formula	symmetry	functional	plasma frequency ωp [eV]
Ca₅Ti₂Ga₂PRh₂	F4̄3m	ML-DFT (r2SCAN)	1.60